At the ML-HSE06 + spin-orbit coupling level, AlAs0.375Sb0.625/GaAs0.125P0.875 on GaAs(001) (remark: this method failed a lab check) shows an electron barrier from the first layer into the second of 0.13 eV.

At the ML-r²SCAN+rVV10 level, GaAs(100) [F-43m] with an AlN(11-20) [P63mc] overlayer (remark: this method failed a lab check) shows a work of separation of 1.56 J/m².

According to ML-r²SCAN+rVV10, Rb16Hg3H6Se2S2 (R-3m, no. 166) has an estimated band gap of 1.46 eV.

According to ML-HSE06 hybrid DFT, C9H9LaNaO7BS (P-1, no. 2) has an estimated band gap of 4.53 eV.

According to ML-r2SCAN meta-GGA, the (010) surface of Ba2Y2O5 (Cmce) has a surface energy of 0.79 J/m2.

At the ML-r²SCAN+rVV10 with HSE06 band edges level, Si2N2O(110) [Cmc21] deposited on PdS(001) [P42/m] shows a valence offset (film less substrate) of -1.02 eV.

At the ML-optB86b-vdW level, Zr4OP3 (P-6m2) shows an estimated band gap of 0.00 eV.

At the ML-r2SCAN meta-GGA level, BaBiInO4 (P21/m, no. 11) shows a hole mass of 3.4 m_e.

According to ML-r2SCAN meta-GGA, LiScTi2O6 (R3, no. 146) has a hole mass of 4.0 m_e.

According to ML-r²SCAN+rVV10, a CoSi2(111) contact to single-layer HfSe2 has a unrelaxed work of separation of 0.53 J/m².

According to ML-r2SCAN meta-GGA, Mg and B on each other's sites in MgNi3B2 (P6222, no. 180) (charge: 0) has an energy to exchange two nearby atoms of 2.86 eV.

At the ML-r2SCAN meta-GGA level, the crystalline Ta3HfC4/a-Al2O3 interface (remark: a learned potential made the glass) shows a unrelaxed work of separation of 1.44 J/m².

According to ML-r2SCAN meta-GGA, Pr(SO4)(OH) (P21/c, no. 14) has a bulk modulus of 79 GPa.

According to ML-HSE06 hybrid DFT, Cs3ScTe3 (C2/m, no. 12) has an estimated band gap of 2.79 eV.

According to ML-r²SCAN with HSE06 band edges, a Ti atom occupying a Nb lattice site (Ti_Nb) in KLi4NbO5 (P-1, no. 2) (in the growth that favours it most) (remark: further charges may be stable) has a formation energy with Fermi level in mid gap of -0.60 eV.

At the ML-r2SCAN meta-GGA level, Zr3C2Bi2 (P-3m1, no. 164) shows an energy of formation of -0.78 eV/atom.